Surrogate-model predictions (not first-principles results):

Calculations on CuSeO3 [P21/c] (at 300 K) with ML-DFT (r2SCAN) yield a lattice thermal conductivity without isotope scattering of 4.4 W m⁻¹ K⁻¹.
With ML-r2SCAN+rVV10, we obtain for cubic EuO [Fm-3m] a directionally averaged lattice thermal conductivity κl at room temperature for a monoisotopic composition (Peierls–Boltzmann equation, r2SCAN) of 20.3 W m⁻¹ K⁻¹.
Calculations on VPtAl [F-43m] (temperature: 300) with ML-DFT (r2SCAN) yield a directionally averaged lattice thermal conductivity κl at room temperature for a monoisotopic composition (Peierls–Boltzmann equation, r2SCAN) of 34 W m⁻¹ K⁻¹.
With ML-r2SCAN+U, we obtain for monoclinic La9Y3Mg2Fe12CoO40 [C2/c] (T = 300 K) a lattice thermal conductivity without isotope scattering of 3.2 W m⁻¹ K⁻¹.